Machine-learning estimates, not calculations

| Crystal | Symmetry | Case | Functional | Remark | Result |
|---|---|---|---|---|---|
| InGaZnO4 | No. 10 | cobalt in an interstitial position paired with nitrogen in an interstitial position (Co_i–N_i), an ordered alloy | ML-predicted HSE06 | shallow levels aren't counted | transition level (4+/3+) above Ev 0.2 eV |
| beta-Ga2O3 | No. 12 | aluminum incorporated on the gallium sublattice paired with niobium incorporated on the gallium sublattice (AlGa–NbGa) | estimated HSE06 | shallow levels aren't counted | donor level (+/0) above Ev 3.61 eV |